Estimated by a model fitted to DFT

## rock-salt MgO, Ga on O's site next to Sn on Mg's site
surrogate HSE06 results
neutral binding energy: 2.48 eV

## 4H-SiC (P63mc), 1NN complex of one N atom in place of a host C atom with the Al_Si substitutional defect
ML-HSE06 results
complex binding energy with E_F at the valence band's top: 0.8 eV

## sapphire (Al2O3), Be_Al-Nb_Al complex
ML-estimated HSE06 results
complex binding energy for total charge -3: -0.49 eV

## beta-Si3N4 (P63/m), Li on Si's site next to Ti on Si's site
surrogate HSE06 results
binding energy (positive if they attract) (Li_Si(0) + Ti_Si(0) → Li_Si–Ti_Si(0)): 0.45 eV

## wurtzite GaN, Ca in place of one Ga atom paired with Y replacing a Ga atom
surrogate HSE06 results
pair binding energy at total charge +1: 0.07 eV

## polar orthorhombic HfO2, P on O's site next to a vacancy of Hf
ML-predicted HSE06 results
binding energy (positive if they attract) (P_O(-1) + v_Hf(-4) → P_O–v_Hf(-5)): 0.12 eV

## wurtzite BeO (P63mc), P_Be substitutional defect immediately neighbouring Te substituting for O
estimated HSE06 results
binding energy associated with P_Be(-1) + Te_O(0) → P_Be–Te_O(-1): 1.97 eV

## monoclinic ZrO2, complex of the O interstitial and Al on the Zr sublattice at nearest-neighbour separation
ML-predicted HSE06 results
association energy for Al_Zr(-1) + O_i(0) → Al_Zr–O_i(-1): 0.55 eV

## 2H-WS2 (P63/mmc), 1NN complex of interstitial H with W at an interstitial site
ML-predicted HSE06 results
association energy for H_i(0) + W_i(+1) → H_i–W_i(+1): 2.06 eV

## wurtzite AlN (P63mc), Sb in place of one Al atom paired with Sb substituting for Al
estimated HSE06 results
binding energy (positive if they attract) (Fermi level at the valence band's top): -2.04 eV

## cubic In2O3, Mo on In's site next to Mo on In's site
ML-estimated HSE06 results
binding energy (positive if they attract) (Fermi level at the host's own trapped hole's level): -3.39 eV

## silicon, Se_Si-F_i complex
surrogate HSE06 results
binding energy when E_F lies at mid-gap: 1.16 eV

## hexagonal BN, F in place of one N atom next to a Ta_B substitution
ML-estimated HSE06 results
complex binding energy, F_N(+1) + Ta_B(+1) → F_N–Ta_B(+2): 1.69 eV

## tetragonal SrTiO3, Na atom occupying a Sr site beside a C atom occupying an O site
ML-estimated HSE06 results
binding energy (positive if they attract) (C_O(+4) + Na_Sr(-1) → C_O–Na_Sr(+3)): 0.47 eV

## 2H-MoS2, Be occupying one Mo site directly beside Sn on the Mo sublattice
estimated HSE06 results
complex binding energy for total charge -2: 0.58 eV

## Hf0.5Zr0.5O2 in hafnia's polar orthorhombic form, with Hf and Zr in alternate (001) planes, Li on Hf's site next to interstitial N
surrogate HSE06 results
binding energy (positive if they attract) (Li_Hf(0) + N_i(+2) → Li_Hf–N_i(+2)): 3.28 eV

## 2H-WSe2, complex of Si at a Se site and Sn on the W site
ML-estimated HSE06 results
binding energy, neutral complex from neutral partners: 0.49 eV

## beta-Ga2O3 (C2/m), one O atom in an interstitial position immediately neighbouring a single Zn atom replacing Ga
ML-HSE06 results
binding energy (Fermi level at the host's own trapped hole's level): 0.43 eV

## cubic ZnSe, missing Se atom beside a Cu_Zn substitution
surrogate HSE06 results
energy released by the reaction Cu_Zn(-1) + v_Se(0) → Cu_Zn–v_Se(-1): 0.62 eV

## low quartz (SiO2), F_O-Li_i pair
ML-estimated HSE06 results
fixed-charge binding energy (q = -2): -0.03 eV

## alpha-quartz GeO2 (P3121), Se on O's site next to a vacancy of Ge
surrogate HSE06 results
binding energy for Se_O(0) + v_Ge(-2) → Se_O–v_Ge(-2): 3.59 eV

## SiGe, ordered as zinc blende (the real alloy is random), substitutional Ga on the Ge sublattice next to Zn in place of one Si atom
estimated HSE06 results
binding energy (Fermi level at mid-gap): -0.36 eV

## zinc-blende GaAs (F-43m), H_i defect immediately neighbouring the Cu interstitial
ML-estimated HSE06 results
binding energy (positive if they attract) (Cu_i(+1) + H_i(-1) → Cu_i–H_i(0)): 0.97 eV

## fluorite CeO2, complex of the C interstitial and substitutional Y on the Ce site at nearest-neighbour separation
ML-estimated HSE06 results
binding energy (positive if they attract) (Y_Ce(-1) + C_i(-1) → Y_Ce–C_i(-2)): 0.39 eV

## A-La2O3, Sb in place of one La atom paired with an extra, interstitial O atom
estimated HSE06 results
neutral-state association energy: 2.48 eV

## HfSiO4 (I41/amd), F substituting for O paired with an extra, interstitial Cu atom
ML-estimated HSE06 results
complex binding energy with E_F at the valence band's top: -1.24 eV